A fitted model's guesses for known or invented materials (not simulated directly).

When the (0001) CsNb3O6(TeO3)2 surface (P-3m1) (from the bulk band edges) is calculated with ML-HSE06 hybrid DFT, the ionization potential is 6.13 eV.